Q: What does ML-r²SCAN+rVV10 with HSE06 band edges give for the SiSe₂(010)/PtP₂(110) heterojunction, fit 2?
A: The hole barrier from the film into the substrate is -0.99 eV.